# Predictions of a model fitted to DFT

Q: What does ML-HSE give for Mg_La in LaSeF (lanthanum fluoride selenide) (#194) (remark: further charges may be stable)?
A: The transition level above valence band (0/-1) is 0.3 eV.

Task: estimate the ML-r²SCAN result for a (010)-oriented surface of Ba3MgO4 (#26).
Answer: ionization potential 3.0 eV

Task: estimate the ML-r²SCAN with HSE06 band edges result for the Pd2Si/SiGe(110) interface (remark: this method failed a lab check).
Answer: electron barrier 0.7 eV

Task: estimate the ML-r²SCAN result for amorphous Ga78Sc17Y5 oxynitride with 6% N (remark: a learned potential made the glass).
Answer: formation energy -2.4 eV/atom

Q: What does an ML model of a dielectric-dependent hybrid + spin-orbit coupling give for BaZr0.75Ti0.25O3/CaHfO3 on NaTa0.5Sb0.5O3(001) (remark: this method failed a lab check)?
A: The electron barrier from the first layer into the second is 2.2 eV.

Q: What does ML-r²SCAN give for Mn2Al3Cu3Au6S14 (#14)?
A: The predicted band gap is 0.1 eV.

Q: What does ML-r²SCAN give for a (0001)-oriented surface of Sr3Ga2NbO9 (#164)?
A: The surface energy is 1.3 J/m².

Q: What does ML-HSE06 + spin-orbit coupling give for the interface of In0.1875Al0.5Ga0.3125Sb with InAs1−xSbx (x = 0.1875), pseudomorphic on GaSb(001) (remark: this method failed a lab check)?
A: The hole barrier from the first layer into the second is 0.3 eV.

Task: estimate the ML-r²SCAN+rVV10 result for amorphous Se33S33Ge20Ag14 (remark: a learned potential made the glass).
Answer: formation energy -0.1 eV/atom

Task: estimate the ML-r²SCAN+rVV10 result for amorphous Al36Pb27Zr19Se18 oxide (remark: a learned potential made the glass).
Answer: density 5.4 g/cm³

Q: What does ML-r²SCAN give for the (Al_Ba + Ba_Al) defect complex in Ba21Al40 (#157) (charge: 0)?
A: The energy to exchange two nearby atoms is 1.6 eV.

Q: What does ML-r²SCAN give for Co alloyed with Zn (T = 500 K)?
A: The free energy of segregation to grain boundaries is -0.2 eV.

Task: estimate the ML-r²SCAN+rVV10 result for MoSi2N4 monolayer in contact with Nb2CS2.
Answer: unrelaxed work of separation 0.3 J/m²

Q: What does ML-r²SCAN give for a (11-23)-oriented surface of Sm2PtIr3 (#166)?
A: The surface energy is 1.9 J/m².

Q: What does ML-r²SCAN give for a (102)-oriented surface of K2Mg2Fe6H7 (#121)?
A: The adsorption energy of H by r2SCAN is -0.6 eV.

Q: What does ML-r²SCAN give for amorphous Fe69B18Hf13 (remark: a learned potential made the glass)?
A: The formation energy is 0.0 eV/atom.

Q: What does ML-r²SCAN give for the WNi4/6H-SiC(0001) interface?
A: The interface energy is 1.3 J/m².

Q: What does ML-HSE give for amorphous SiO2-Y2O3-Ta2O5 (molar ratio 88.9:6.7:4.4) (remark: a learned potential made the glass)?
A: The predicted gap with tail states is 5.6 eV.

Task: estimate the ML-r²SCAN+rVV10 result for a (111)-oriented surface of LaAg2Bi2 (#63).
Answer: work function 3.9 eV

Task: estimate the ML-r²SCAN+rVV10 result for the interface between Cu(001) and TiB(101) (remark: this method failed a lab check).
Answer: work of separation 3.5 J/m²

Q: What does ML-r²SCAN give for a neutral O vacancy in BaCa2TiSi3O11 (Cmcm) (O-rich)?
A: The defect formation energy is 5.8 eV.

Task: estimate the ML-r²SCAN+rVV10 result for amorphous Ta2O5–WO3–Al2O3 (58.2 mol% Ta2O5, 36.1 mol% WO3, 5.7 mol% Al2O3) (remark: a learned potential made the glass).
Answer: density 6.7 g/cm³

Task: estimate the ML-HSE result for a (001)-oriented surface of HClO3 (#19) (from the bulk band edges).
Answer: ionization potential 9.6 eV

Task: estimate the ML model of a dielectric-dependent hybrid + spin-orbit coupling result for the interface of BaxSr1−xHfO3 (x = 0.5) with LaGaxY1−xO3 (x = 0.5), pseudomorphic on SrHf0.5Ti0.5O3(001) (remark: this method failed a lab check).
Answer: electron barrier from the first layer into the second 1.2 eV